However they are worded, all statements below give machine-learned estimates of the named method's results, not calculations or measurements. Some random noise has been added.

Estimated binding energy Eb (energy cost of separating the pair) for neutral pair from neutral constituents for a vacant Te site neighboring an Au-on-Zn substitution in cubic zinc telluride (estimated HSE06): about 2.0 eV.
We consider the vacancy–Sb complex (Va_C–Sb_C) in 4H-silicon carbide (P6₃mc), for which the estimated HSE06 Eb (energy cost of separating the pair) for neutral pair from neutral constituents is 2.8 eV.
Turning to an antimony–titanium defect pair ($\mathrm{Sb_{Zn}}$–$\mathrm{Ti_{i}}$) in zinc oxide, the estimated HSE06 binding energy (positive if they attract) (between neutral defects) amounts to 1.6 eV.
For a Hf-for-Mg substitution adjacent to a Te-for-O substitution in magnesium oxide MgO (No. 225), the estimated HSE06 E_bind for neutral pair from neutral constituents (> 0 is attractive) is -0.2 eV.
When a vacancy of Zr next to Sr on Zr's site in HfZrO4 (Pc, an ordered alloy) is treated with estimated HSE06, the pairing energy for neutral defects (energy released on pairing) is -0.3 eV.
The estimated HSE06 prediction for the binding energy (positive if they attract) (between neutral defects) of Y on Cd's site next to interstitial Ag in zinc-blende CdTe (F-43m) is 0.7 eV.
If estimated HSE06 is used for the (Al_Ge + Sc_Ge) complex in rutile GeO₂, the resulting binding energy Eb for neutral pair from neutral constituents (positive if bound) is 0.56 eV.
Q: What is the estimated HSE06 binding energy (cost of moving the two defects far apart, all species neutral) for the C adatom as a nearest neighbour of a single Mn adatom in MoS2 monolayer? A: about 3.1 eV.
We consider a strontium–magnesium defect pair (Sr(Zr)–Mg(Zr)) in zircon (ZrSiO4), for which the estimated HSE06 E_bind for neutral pair from neutral constituents (positive if bound) is about -0.8 eV.
Estimated HSE06 binding energy (positive if they attract) (between neutral defects) for Ca replacing In paired with W replacing In in bixbyite In2O3: 2.0 eV.
If estimated HSE06 is used for Ba on Al's site next to interstitial Ni in rhombohedral LaAlO3 (R-3c), the resulting association energy (> 0 is attractive) for neutral defects is about 4.5 eV.
Entry for a defect pair of Si incorporated on the F sublattice and an interstitial Li atom in Ca1 F2 (Fm$\bar{3}$m): estimated HSE06 binding energy (positive if they attract) (between neutral defects) = about 2.95 eV.
Our estimated HSE06 estimate of the E$_{bind}$ (neutral pair from neutral constituents, > 0 is attractive) for the B–Zn complex (B$_\text{i}$–Zn$_\text{i}$) in 2H-WSe$_{2}$ is 1.0 eV.
Going by estimated HSE06, the association energy for neutral defects (energy released on pairing) for the cobalt-niobium pair (CoAl–NbAl) in zinc-blende aluminium arsenide should be 0.8 eV.
[estimated HSE06] The Eb (energy released on pairing) for neutral pair from neutral constituents for an interstitial platinum atom next to a manganese-on-gallium substitution in wurtzite GaN is 1.7 eV.
Estimated binding energy (positive = bound) for neutral defects for a Bi-for-Zr substitution paired with a Pt interstitial defect in monoclinic zirconium(IV) oxide (estimated HSE06): 2.0 eV.
